# Approximate values from a learned model for known or invented materials (not simulated directly)

AuMo2CO2 (P-6m2), Au and Mo on each other's sites, charge: 0; ML-r²SCAN; close anti-site pair energy 5.71 eV
BaAlIn3GeC6 (No. 35), Al–Ge antisite pair, charge: 0; ML-r²SCAN; close anti-site pair energy 0.15 eV
Ba-In-Sn compound Ba5In5Sn (No. 187), In–Sn antisite pair, charge: 0; ML-r²SCAN; close anti-site pair energy 0.69 eV
YIn2 (Fm-3m), Y and In on each other's sites, charge: 0; ML-r²SCAN; close anti-site pair energy 1.81 eV
SnSrS3 (P21/c), Sn and Sr on each other's sites, charge: 0; ML-r2SCAN+rVV10; close anti-site pair energy 1.88 eV
Ba5Sr3Pt2 (Ibam), Sr and Ba on each other's sites, charge: 0; ML-r²SCAN; close anti-site pair energy -0.05 eV
La2Y4AlCu2Ge5 (No. 47), Cu–Y antisite pair, charge: 0; ML-r²SCAN; close anti-site pair energy 2.75 eV
Rb-Ag-Bi compound Rb3Ag3Bi2 (No. 166), Ag–Bi antisite pair, charge: 0; ML-r2SCAN+rVV10; close anti-site pair energy 1.42 eV
ScZn2GeAuSe6 (No. 28), Ge–Zn antisite pair, charge: 0; ML-r²SCAN; close anti-site pair energy 0.75 eV
Sn7TaO16 (C2), Ta and O on each other's sites, charge: 0; ML-r2SCAN+U; close anti-site pair energy 8.49 eV
scandium hafnium phosphide Sc3HfP4 (No. 65), P–Sc antisite pair, charge: 0; ML-r²SCAN; close anti-site pair energy 7.63 eV
Cr-Bi compound CrBi4 (No. 15), Cr–Bi antisite pair, charge: 0; ML-r²SCAN; close anti-site pair energy 1.89 eV
copper iron sulfide Cu3FeS4 (No. 156), Cu–S antisite pair, charge: 0; ML-r²SCAN; close anti-site pair energy 2.24 eV
scandium magnesium oxide Sc4MgO (No. 15), Mg–Sc antisite pair, charge: 0; ML-r²SCAN; close anti-site pair energy 0.36 eV
calcium zinc arsenide CaZn2As2 (No. 164), Zn–Ca antisite pair, charge: 0; ML-r2SCAN+rVV10; close anti-site pair energy 2.54 eV
silver vanadium sulfide AgVS2 (No. 194), V–S antisite pair, charge: 0; ML-r²SCAN; close anti-site pair energy 7.50 eV
kutnohorite CaMn(CO3)2, Ca–Mn antisite pair, charge: 0; ML-r2SCAN+U; close anti-site pair energy 0.20 eV
Ca-Ag-Au compound Ca4Ag3Au (No. 123), Ca–Ag antisite pair, charge: 0; ML-r²SCAN; close anti-site pair energy 1.29 eV
HfV5Ga6 (Cmmm), Hf and V on each other's sites, charge: 0; ML-r²SCAN; close anti-site pair energy 0.38 eV
Ni4TiGeO8 (No. 71), Ge–Ti antisite pair, charge: 0; ML-r2SCAN+U; close anti-site pair energy -0.13 eV
Zn2HfO4 (Pnma), Hf and Zn on each other's sites, charge: 0; ML-r²SCAN; close anti-site pair energy 1.61 eV
SrY2Sc6Sn3C3 (Pmm2), C and Y on each other's sites, charge: 0; ML-r²SCAN; close anti-site pair energy 7.34 eV
Y8Pt3Se4S (No. 166), Y–Pt antisite pair, charge: 0; ML-r²SCAN; close anti-site pair energy 4.90 eV
Ir2MnAl (Fm-3m), Ir and Mn on each other's sites, charge: 0; ML-r²SCAN; close anti-site pair energy 0.99 eV